- LaRuNi (space group Amm2), neutral Ni vacancy, Ni-rich: ML-r2SCAN ΔEf 1.17 eV
- Cl2Nd2O8Ti3 (space group Pbcn), neutral oxygen-site vacancy, O-rich conditions: ML-r2SCAN ΔEf 5.74 eV
- IrLaSi3 (space group I4mm), neutral lanthanum-site vacancy, La-rich conditions: ML-r2SCAN ΔEf 4.72 eV
- Ge2Ir2Pr (space group I4/mmm), neutral iridium-site vacancy, Ir-rich conditions: ML-r2SCAN ΔEf 1.29 eV
- Ba3Mg7Pt4 (space group C2/m), neutral magnesium-site vacancy, Mg-rich conditions: ML-r2SCAN ΔEf 1.06 eV
- As10TaTiW7 (space group Cm), neutral arsenic-site vacancy, As-rich conditions: ML-r2SCAN ΔEf 2.63 eV
- CsNa2O4SiTl (space group Ima2), neutral silicon-site vacancy, Si-rich conditions: ML-r2SCAN ΔEf 11.86 eV
- L21 AlCo2Hf, neutral hafnium-site vacancy, Hf-rich conditions: ML-r2SCAN ΔEf 4.15 eV
- Cu2Nb (space group Immm), neutral niobium-site vacancy, Nb-rich conditions: ML-r2SCAN ΔEf 2.56 eV
- phosphorus(V) nitride (space group P-3), neutral nitrogen-site vacancy, N-rich conditions: ML-r2SCAN ΔEf 2.43 eV
- AgGa7Sr2 (space group P312), neutral gallium-site vacancy, Ga-rich conditions: ML-r²SCAN+rVV10 ΔEf 0.82 eV
- lanthanum manganese oxide (space group R-3c), neutral manganese-site vacancy, Mn-rich conditions: ML-r²SCAN+U ΔEf 3.79 eV
- manganese aluminum oxide (space group Pnma), neutral aluminum-site vacancy, Al-rich conditions: ML-r²SCAN+U ΔEf 7.89 eV
- Ni2HfO4 (space group P4322), neutral O vacancy, O-rich: ML-r2SCAN ΔEf 4.79 eV
- AlGeSr (space group P63/mmc), neutral strontium-site vacancy, Sr-rich conditions: ML-r2SCAN ΔEf 2.07 eV
- N6SnW2Zr (space group P-3), neutral nitrogen-site vacancy, N-rich conditions: ML-r2SCAN ΔEf 2.19 eV